A fitted model's guesses for materials that may not exist (not simulated directly).

glassy As₁₁Si₂₅Te₆₄; an ML model of a learned potential; mass density (ρ): 4.5 g/cm³
amorphous As64Ti36 oxide; an ML model of a learned potential; mass density (ρ): 3.8 g/cm³
amorphous Si69Mg31 oxide; an ML model of a learned potential; mass density (ρ): 2.4 g/cm³
glassy As₃₄Se₆₁Si₅; an ML model of a learned potential; mass density (ρ): 4.0 g/cm³